Estimated by a model fitted to DFT

B on C's site next to interstitial Mn in diamond was studied in ML-estimated HSE06, where its charge-neutral pair binding energy equals 5.64 eV.

Within ML-estimated HSE06, Na on Al's site next to Zr on Al's site in wurtzite AlN is found to have a binding energy for all-neutral constituents of 4.23 eV.

An extra, interstitial Ga atom beside a Nb atom occupying a Ga site in wurtzite GaN was studied in ML-HSE06, where its E_B (neutral) equals 1.57 eV.

Within estimated HSE06, a complex of Ca at a Zn site and a Cl interstitial in zinc-blende ZnSe (F-43m) is found to have a stabilization energy of the pair in Ca_Zn(0) + Cl_i(+1) → Ca_Zn–Cl_i(+1) of 0.35 eV.